Approximate values: calculated results with some random noise added.

Within approximate r²SCAN, the segregation energy relative to bulk silicon for Sb_Ge or Sb_Si at the Si0.5Ge0.5/Si(110) interface (sheet concentration of 0.6×10¹⁴ atoms/cm²) (remark: the alloy is an ordered stand-in) comes to 0.0 eV.
If you need the E(solute at interface) − E(solute in bulk Si0.25Ge0.75) for bismuth replacing germanium or silicon at the interface between the Ge layer and the Si0.25Ge0.75(001) substrate (sheet concentration of 0.79×10¹⁴ atoms/cm²) (remark: the alloy is an ordered stand-in), approximate r²SCAN gives about 0.02 eV.
Within approximate r²SCAN, the E(solute at interface) − E(solute in bulk GaP) for interfacial Li_i in GaP/Si(001) (sheet concentration of 0.84×10¹⁴ atoms/cm²) comes to -0.3 eV.
The short answer is that the approximate r²SCAN E(solute at interface) − E(solute in bulk GaAs) for substitutional B on the Ga or In site at the In0.25Ga0.75As/GaAs(001) heterointerface (sheet concentration of 0.78×10¹⁴ atoms/cm²) is -0.1 eV.
In the approximate HSE06 description of Sn_Ge or Sn_Si at the Si0.75Ge0.25/Si(001) interface (sheet concentration of 1.69×10¹⁴ atoms/cm²) (remark: the alloy is an ordered stand-in), the E(solute at interface) − E(solute in bulk Si0.75Ge0.25) is 0.03 eV.
For a system consisting of Te in place of Ge or Si at the interface of Ge on Si(001) (1.69×10¹⁴ per cm²), the approximate HSE06 segregation energy relative to bulk silicon is 0.0 eV.
With approximate HSE06, the E(solute at interface) − E(solute in bulk Si0.25Ge0.75) for phosphorus replacing germanium or silicon at the interface between the Ge layer and the Si0.25Ge0.75(001) substrate (sheet concentration of 1.59×10¹⁴ atoms/cm²) (remark: the alloy is an ordered stand-in) is about 0.0 eV.
Note that the approximate HSE06 E(solute at interface) − E(solute in bulk Si0.75Ge0.25) for interfacial Cl_i in Si0.75Ge0.25/Si(001) (sheet concentration of 1.69×10¹⁴ atoms/cm²) (remark: the alloy is an ordered stand-in) is about -0.02 eV.
The value we adopt for the approximate r²SCAN segregation energy relative to bulk silicon of the Ge/Si(001) heterojunction with In on an interfacial Ge or Si site (sheet concentration of 1.69×10¹⁴ atoms/cm²) is about -0.5 eV.
Approximate r²SCAN puts the E(solute at interface) − E(solute in bulk InP) for substitutional Mn on the Ga or In site at the In0.5Ga0.5As/InP(001) heterointerface (sheet concentration of 1.43×10¹⁴ atoms/cm²) at about 0.0 eV.
The E(solute at interface) − E(solute in bulk GaAs) obtained with approximate HSE06 for Cd in place of Al or Ga at the interface of Al0.25Ga0.75As on GaAs(001) (1.56×10¹⁴ per cm²) is about 0.04 eV.
